# Neural-network predictions for materials that may not exist (not simulated directly)

compound & space group & system & functional & remark & result \\
\hline
Sr2MgAl2Sb4 & C2/m & - & ML-r2SCAN+rVV10 & - & bulk modulus 40.5 GPa \\
amorphous As17Se40S43 & - & - & ML-r2SCAN+rVV10 & a learned potential made the glass & density 3.36 g/cm³ \\
crystalline Ta3Zr/a-Al2O3 gate stack, interfacial oxygen 7 nm⁻² & - & - & ML-r²SCAN & a learned potential made the glass; this method failed a lab check & effective work function 3.74 eV \\
Co21Hf2B6(101) & Ima2 & - & ML-r²SCAN & - & work function 4.48 eV \\
Ga3AuYSr & R3m & - & ML-r²SCAN & - & bulk modulus 67 GPa \\
ZrTi3O8 & I-42d & (110) surface & ML-r2SCAN+rVV10 & - & ionization potential 7.43 eV \\
Ca2SrF6 & P-3m1 & neutral Sr monovacancy (V_Sr), Sr-rich regime & ML-r²SCAN & - & formation energy 14.35 eV \\
a-Ir63Co21Ta8Si8 (at.%) & - & - & ML-r²SCAN & a learned potential made the glass; the modulus is about 15% above a fully relaxed glass's & Young's modulus 176 GPa \\
C49 ZrSi2 (001) contact to fluorite-type RaF2 (111) & - & - & ML-r2SCAN+rVV10 with HSE06 band edges & this method failed a lab check & electron barrier 2.34 eV \\
Ir6RhCa2 & R-3m & - & ML-r²SCAN & - & estimated band gap 0.00 eV \\
Zn3Rb2SiAs4 & Ibam & - & ML-HSE & - & estimated band gap 1.09 eV \\
WGe2 on InAlAs2(110) & - & - & ML-r²SCAN & - & interface energy 1.28 J/m² \\